According to ML-r²SCAN+rVV10, a (0 2 1) slab of Ce3PS6 (Cmc21, #36) has a surface energy per unit area of 0.58 J m-2.
At the ML-HSE06 with spin–orbit coupling level, the interface of HgxCd1−xSe (x = 0.1875) with InAs1−xSbx (x = 0.25), coherently strained to (001)-oriented GaSb (remark: this method failed a lab check) shows a valence band offset ΔEv (positive if lower in InAs0.75Sb0.25) of -0.89 eV.
At the ML-r²SCAN+rVV10 with HSE06 band edges level, a bismuth-on-indium antisite defect in InBi2O4Br (C2/m, #12) (in the growth environment that most promotes this defect) (remark: further charges may be stable) shows a ΔHf (EF = E_VBM + Eg/2) of 0.35 eV.
At the ML-r2SCAN level, a neutral vacant silicon site in ThFeSi2 (Cmcm, #63) (Si-rich chemical potentials) shows a defect formation enthalpy ΔHf of 1.66 eV.
At the ML-HSE06 level, Pd vacancy in PdSiO4 (C2/m) (remark: further charges may be stable) shows an ε(+1/0) − Ev of 1.02 eV.
At the ML model of a dielectric-dependent hybrid with spin–orbit coupling level, the interface of PbTiO3 with SrHfxTi1−xO3 (x = 0.25), coherently strained to (001)-oriented KTa0.5Nb0.5O3 (remark: this method failed a lab check) shows a valence band offset ΔEv (positive if lower in SrHf0.25Ti0.75O3) of 1.08 eV.
At the ML-r²SCAN+U+rVV10 level, Cs3MnBr5 (I4/mcm, #140) shows a hole effective mass of 5.2 m₀.
According to ML-r²SCAN+rVV10 with HSE06 band edges, the LaPO4(010) (monazite structure)/Ag(111) interface has a ΦBn of 3.60 eV.
At the ML-r2SCAN level, a (3 1 1) slab of Al4GeO8 (F-43m, #216) shows a surface energy per unit area of 1.51 J m-2.
According to ML-r²SCAN+rVV10, H3C6BrN5F3 (P21, #4) has a predicted energy band gap of 3.55 eV.
According to an ML model of the study of a defect (r²SCAN, against HSE06's band edges, with one trapped carrier's self-interaction removed), lithium in an interstitial position in Sr4Ni4S11 (P1, #1) (remark: further charges may be stable) has a defect formation energy (DFE) with EF at the center of the band gap, under defect-favoring growth conditions of 0.61 eV.
At the ML-PBEsol level, LiTaSeS (P63mc, #186) shows a bulk modulus B of 89 GPa.
At the ML-HSE06 level, BGa3Sb3As (P63mc, #186) shows a heat of formation of -0.11 eV atom⁻¹.
At the ML-r²SCAN+rVV10 with HSE06 band edges level, a tin-on-selenium antisite defect in Zr3Ti3Sn4Se16 (P-1, #2) (remark: further charges may be stable) shows an ε(+1/0) − Ev of 0.57 eV.
According to ML-HSE06, a (1 0 3) slab of AlPO4 (P42/mmc, #131) (from the bulk band edges) has an ionization potential of 9.31 eV.
At the ML-r²SCAN with HSE06 band edges level, Zr on Y's site in YPO4 (I41/amd) (remark: further charges may be stable) shows an ε(+1/0) − Ev of 5.16 eV.
At the ML-r²SCAN+rVV10 with HSE06 band edges level, bixbyite Tm2O3(110) on top of wurtzite-stannite Cu2CdSiSe4(010), fit 2 (remark: 4f levels left out) shows a valence band offset ΔEv (positive if lower in Cu2CdSiSe4) of -1.73 eV.
According to ML-r2SCAN, a (1 1 -2) slab of K8TlAg7Bi8Cl40 (C2, #5) has a surface energy per unit area of 0.15 J m-2.
At the ML-RPBE level, the (110) surface of MgNi3 (Pm-3m) shows a RPBE adsorption energy of O of -0.60 eV.
At the ML-r²SCAN+rVV10 with HSE06 band edges level, the SnO(001) (litharge structure)/Ir(001) interface shows a ΦBn of 0.08 eV.
At the ML-r2SCAN level, Te and Sc on each other's sites in Sc6TeO12 (R-3) (charge: 0) shows a site-exchange energy for two neighboring atoms of 2.04 eV.
At the ML-r2SCAN level, Cs4P5Rh3Se12 (Pca21, #29) shows an optical dielectric constant of 5.98.
According to ML-r²SCAN+rVV10 with HSE06 band edges, the SrHfO3(001) (orthorhombic perovskite structure)/Li(110) interface has a ΦBn of 0.92 eV.
At the ML-r2SCAN level, the (10-3) surface of Sc5Si2S3 (C2/m) shows a surface energy per unit area of 0.77 J m-2.
At the ML-HSE06 with spin–orbit coupling level, the interface of In0.9375Ga0.0625As0.875P0.125 with In0.0625Al0.4375Ga0.5As0.5Sb0.5, coherently strained to (001)-oriented GaSb (remark: this method failed a lab check) shows a valence band offset ΔEv (positive if lower in In0.0625Al0.4375Ga0.5As0.5Sb0.5) of -0.26 eV.
At the ML-r2SCAN level, Hf8BeB15 (P1, #1) shows a heat of formation of -0.98 eV atom⁻¹.
At the ML-r²SCAN+rVV10 level, I4/mmm In(101) on F-43m AlAs(110) (remark: this method failed a lab check) shows an interface separation energy of 0.74 J m-2.
At the ML-r²SCAN and r²SCAN+rVV10 level, Al8Se2S3O3 (Cc, #9) shows a static relative permittivity of 7.9.
At the ML-HSE06 level, a (0 1 0) slab of Na2MgTe2 (Cmc21, #36) (from the bulk band edges) shows an ionization potential of 4.92 eV.
At the ML-r²SCAN, quasi-harmonic to first order level, Ca8PbSn3O16 (P2/m, #10) shows an average linear CTE at 300 K (r2SCAN) of 9.1 ppm/K.
At the ML-HSE06 on a learned potential's paths level, migration of the magnesium interstitial in HgMg3Te4 (P-43m, #215) (ion charge: 2, path: the easiest) shows a migration energy barrier of 0.79 eV.
At the ML-r²SCAN+rVV10 with HSE06 band edges level, tetragonal CuGaS2(110) on top of tetragonal CuBSe2(103), fit 3 shows a valence band offset ΔEv (positive if lower in CuBSe2) of -0.47 eV.